Surrogate-model predictions

{"formula": "ZnTe", "sg": "F-43m", "case": "vacancy-mediated Ge diffusion, zinc-blende, on Zn's site, paired with a vacancy of Zn, charge 0", "xc": "surrogate r2SCAN", "migration enthalpy [eV]": 1.69}
{"formula": "Ga2O3", "case": "mobile interstitial B in the +1 charge state, β-phase", "xc": "surrogate r2SCAN", "long-range migration barrier [eV]": 1.28}
{"formula": "3C-GaP", "case": "Te_P-Zr_Ga pair", "xc": "ML-estimated HSE06", "neutral binding energy [eV]": 0.89}
{"formula": "anatase titanium(IV) oxide", "sg": "I41/amd", "case": "vanadium interstitial adjacent to aluminum on the titanium site", "xc": "estimated HSE06", "binding energy (positive if they attract) (Al_Ti(-1) + vanadium_i(+1) → Al_Ti–vanadium_i(0)) [eV]": 0.36}
{"formula": "SnO2", "sg": "P42/mnm", "case": "Mo migration by the vacancy mechanism, rutile, on Sn's site, paired with a vacancy of Sn, charge -2", "xc": "surrogate r2SCAN", "migration barrier [eV]": 3.79}
{"formula": "bixbyite Sc2O3", "case": "F(O) diffusing via V(O) with charge +3", "xc": "ML-predicted r2SCAN", "hopping barrier for long-range diffusion [eV]": 1.08}
{"formula": "quartz (SiO2)", "sg": "P3221", "case": "complex of the Se_O substitutional defect and substitutional Al on the Si site at nearest-neighbour separation", "xc": "ML-estimated HSE06", "binding energy for Al_Si(+1) + Se_O(+2) → Al_Si–Se_O(+3) [eV]": 3.95}
{"formula": "α-Ge", "case": "complex of Cr replacing a Ge atom and N in place of one Ge atom", "xc": "ML-HSE06", "binding energy (positive if they attract) (Cr_Ge(0) + N_Ge(0) → Cr_Ge–N_Ge(0)) [eV]": 0.85}
{"formula": "bixbyite In2O3", "sg": "Ia-3", "case": "extra F atom between lattice sites immediately neighbouring Ga at a site normally held by O", "xc": "ML-HSE06", "energy gain upon Ga_O(+3) + F_i(-1) → Ga_O–F_i(+2) [eV]": 1.68}
{"formula": "SnO", "case": "Ta on interstitial sites in charge state +2, tetragonal", "xc": "ML-predicted r2SCAN", "kinetic barrier to long-range diffusion [eV]": 1.24}
{"formula": "ZrN", "case": "N-site Pt with an adjacent N vacancy, rock-salt", "xc": "ML-estimated r2SCAN", "energy barrier for diffusion (excluding formation) [eV]": 3.72}
{"formula": "monoclinic ZrO2", "case": "complex of Cu in place of one Zr atom and a Be interstitial", "xc": "ML-predicted HSE06", "complex binding energy, Cu_Zr(-1) + Be_i(+2) → Cu_Zr–Be_i(+1) [eV]": 1.45}
{"formula": "InGaZnO4", "sg": "P2/m", "case": "nearest-neighbour pair of a single Li atom replacing Ga and As substituting for Zn, an ordered alloy", "xc": "estimated HSE06", "binding energy evaluated at the conduction band's bottom [eV]": 0.94}
{"formula": "CdTe", "sg": "F-43m", "case": "interstitial Ti diffusion, zinc-blende, charge +4", "xc": "surrogate r2SCAN", "migration barrier [eV]": 1.34}
{"formula": "monoclinic HfO2", "case": "Na_Hf substitution beside La on the Hf site", "xc": "surrogate HSE06", "energy gain upon La_Hf(0) + Na_Hf(0) → La_Hf–Na_Hf(0) [eV]": 0.99}
{"formula": "α-Al2O3", "case": "substitutional lithium on the aluminum sublattice next to a chromium interstitial", "xc": "ML-estimated HSE06", "binding energy (Fermi level at the conduction band's bottom) [eV]": -0.19}
{"formula": "GaSb", "case": "Be(i) with charge +2, zinc-blende", "xc": "ML-predicted r2SCAN", "migration barrier [eV]": 0.49}
{"formula": "Si-I", "case": "complex of an arsenic atom occupying a silicon site and an iron atom at an interstitial site", "xc": "surrogate HSE06", "remark": "shallow levels aren't counted", "energy of the +2/+1 transition above the valence band top [eV]": 0.29}
{"formula": "wurtzite GaN", "sg": "P63mc", "case": "one Cl atom in an interstitial position directly beside a single Li interstitial", "xc": "ML-estimated HSE06", "binding energy at E_F = mid-gap [eV]": -0.06}
{"formula": "zincblende Si0.5Ge0.5", "case": "substitutional Zn on the Si site adjacent to substitutional vanadium on the Ge site, ordered alloy structure", "xc": "ML-HSE06", "binding energy E_b (> 0 is attractive) for Fermi level at the valence band maximum [eV]": 0.75}
{"formula": "GaAs", "sg": "F-43m", "case": "O(i) in charge state -2, zinc-blende", "xc": "estimated HSE06", "migration enthalpy [eV]": 1.77}
{"formula": "4H-SiC", "sg": "P63mc", "case": "one Te atom in place of a host Si atom next to C at a site normally held by Si", "xc": "ML-predicted HSE06", "remark": "shallow levels aren't counted", "+1/0 level, VBM-referenced [eV]": 2.18}
{"formula": "NiSi2", "sg": "Fm-3m", "case": "vacancy-mediated As diffusion, fluorite-type, on Ni's site, paired with a vacancy of Ni", "xc": "ML-estimated r2SCAN", "hopping barrier for long-range diffusion [eV]": 3.16}
{"formula": "bulk 2H-WS2", "case": "F_S-F_S complex", "xc": "ML-predicted HSE06", "complex binding energy for total charge 0 [eV]": 0.83}
{"formula": "BN", "sg": "F-43m", "case": "S at a N site beside Hf replacing a B atom", "xc": "estimated HSE06", "binding energy (positive if they attract) (Hf_B(0) + S_N(+1) → Hf_B–S_N(+1)) [eV]": 0.15}
{"formula": "rhombohedral LaAlO3", "case": "interstitial N beside a Fe_La substitution", "xc": "ML-estimated HSE06", "binding energy of the +1 complex [eV]": 1.29}
{"formula": "zinc-blende ZnS", "case": "nearest-neighbor pair of a Mn atom at an interstitial site and a Cd_Zn substitution", "xc": "surrogate HSE06", "remark": "shallow levels aren't counted", "ε(+3/+2) − E_V [eV]": 0.13}
{"formula": "HfZrO4", "sg": "Pc", "case": "complex of a single Zr vacancy and the Ca-on-Hf substitution at nearest-neighbour separation, an ordered alloy", "xc": "estimated HSE06", "binding energy (Fermi level at the host's own trapped hole's level) [eV]": 1.41}
{"formula": "zinc-blende InP", "case": "La at a site normally held by In as a nearest neighbour of the C_In substitutional defect", "xc": "ML-predicted HSE06", "equilibrium binding energy at the valence band's top [eV]": 0.48}
{"formula": "2H-AlN", "case": "1NN complex of a single Sn atom replacing Al with Y at a site normally held by Al", "xc": "surrogate HSE06", "remark": "shallow levels aren't counted", "transition level above valence band (+1/-1) [eV]": 4.37}
{"formula": "wurtzite ZnO", "sg": "P63mc", "case": "F interstitial with one Ga atom in place of a host Zn atom as its nearest neighbour", "xc": "ML-estimated HSE06", "remark": "shallow levels aren't counted", "+1/0 ionization level above the VBM [eV]": 0.03}
{"formula": "rock-salt MgO", "case": "substitutional tin on the magnesium sublattice next to a hydrogen atom at an interstitial site", "xc": "ML-predicted HSE06", "remark": "shallow levels aren't counted", "thermodynamic charge transition level (+3/+1) from the valence band [eV]": 3.42}